At the ML-GGA-PBEsol level, trigonal Ti2AlAs [P3m1] shows a resistivity at 300 K of 33.7 μΩ cm. At the ML-GGA-PBEsol level, cubic LaPt3 [Pm-3m] shows a resistivity at 300 K of 13.9 μΩ cm. According to ML-r²SCAN, ZrRhAu [P-3m1] has a resistivity at 300 K of 34.9 μΩ cm. At the ML-PBEsol + spin-orbit coupling level, cubic TiGe [Fm-3m] shows a resistivity at 300 K of 30.3 μΩ cm. At the ML-PBEsol + spin-orbit coupling level, orthorhombic Ca3La3Sb2N2 [Cmm2] shows a resistivity at 300 K of 76 μΩ cm. At the ML-PBEsol + spin-orbit coupling level, cubic HfPt5Si [P-43m] shows a resistivity at 300 K of 25.9 μΩ cm. According to ML-r²SCAN, Ta5Al3N [P63/mcm] has a resistivity at 300 K of 61 μΩ cm. At the ML-r²SCAN level, LaZn5Si2Ni3 [Imm2] shows a resistivity at 300 K of 27.3 μΩ cm.